Machine-learning estimates, not calculations

Calculations on the carbon-lithium pair (C_O–Liᵢ) in ferroelectric orthorhombic HfO₂ with ML-HSE06 hybrid DFT (remark: shallow levels aren't counted) yield a transition level above valence band (+5/+3) of 2.72 eV.